Task: estimate the ML-DFT-r2SCAN result for BaSr3Ge4O12 (Pm).
Answer: r2SCAN electronic dielectric constant 3.72

Q: What does ML-r²SCAN and PBEsol+U give for Zr$_{3}$Y$_{4}$O$_{12}$ (C2/m)?
A: The total (electronic + ionic) dielectric constant is 18.6.

Task: estimate the ML-r²SCAN+rVV10 result for amorphous 42.7Nb$_{2}$O$_{5}$–35.1SnO$_{2}$–9.9Al$_{2}$O$_{3}$–12.2SiO$_{2}$ (mol%) (remark: a learned potential made the glass).
Answer: ρ 4.53 g/cm³

Q: What does ML-DFT-r2SCAN give for PdNi$_{3}$Cr$_{3}$ (P6$_{3}$/mmc)?
A: The predicted energy band gap is 0.00 eV.

Task: estimate the ML-r²SCAN+rVV10 result for 1L-GeS supported on 1T-TaS$_{2}$.
Answer: unrelaxed W$_{sep}$ 0.33 J/m²

Task: estimate the ML-DFT-r2SCAN result for amorphous Si$_{0.62}$Ti$_{0.38}$O$_{1.797}$N$_{0.135}$ (remark: a learned potential made the glass).
Answer: ΔE$_{f}$ -2.80 eV per atom

Task: estimate the ML-r²SCAN+rVV10 result for the AuTh$_{5}$SiTe$_{3}$ (0 1 0) surface (Imm2).
Answer: surface energy σ 0.89 J/m²

Q: What does ML-r²SCAN+rVV10 with HSE06 band edges give for 1L-PtS$_{2}$ supported on Ca$_{2}$N (remark: this method failed a lab check)?
A: The Φ$_{Bn}$ is 0.90 eV.

Task: estimate the ML-DFT-r2SCAN result for the MnV (1 1 2) surface (P4/mmm).
Answer: workfunction 3.82 eV

Task: estimate the ML-DFT-r2SCAN result for Pt$_{6}$NiCuSc$_{4}$La$_{4}$ (C2/m).
Answer: shear modulus of elasticity 23.9 GPa

Task: estimate the ML-DFT-r2SCAN result for W$_{46}$Ir$_{40}$Pt$_{14}$ glass (remark: a learned potential made the glass).
Answer: ρ 16.32 g/cm³

Q: What does ML-r²SCAN with HSE06's shift give for amorphous Se18Te82 (remark: a learned potential made the glass; this method failed a lab check)?
A: The predicted Tauc gap is 0.54 eV.